Estimates, from a fitted model

Columns: ML-estimated Debye temperature [kelvins]; ML-estimated thermal conductivity κ [W/(m K)]
CeSn4 | 202 21
Li0.88Nb3O0.58C3.42 | 591 21
Nb5Ge2.3Ru0.7 | 370 9
Sr3Ta2ZnO9 | 364 2.3
NbGaGe | 392 12
CdSi0.79Ni3C0.21 | 329 16
LaGa2Rh3 | 389 23
Re2Ag13WO12 | 193 0.69